# ML estimates for known or invented materials

According to ML-DFT-PBEsol, La2Ga3ScN6 in P1 has an ε_∞ of 7.45.

According to ML-DFT-HSE06, Ag2Ta4O11 in Cc has an ε_∞ of 4.99.

At the ML-r2SCAN+U+rVV10 and HSE06 level, CsV3SbO3F7 in Cmm2 shows an ε_∞ of 3.29.

According to ML-HSE06, on the structure from r2SCAN, La2ScWO3N3 in P21 has an ion-clamped dielectric constant from the HSE06 hybrid functional of 6.19.